# Output of a DFT surrogate for materials that may not exist (not calculations)

When amorphous SiO2/HfO2 with an oxide layer of 75% Pm and 25% Sc is calculated with ML-r2SCAN (remark: a learned potential made the glass; this method failed a lab check; the HfO2 is largely crystalline), the gate threshold voltage shift is -0.469 V.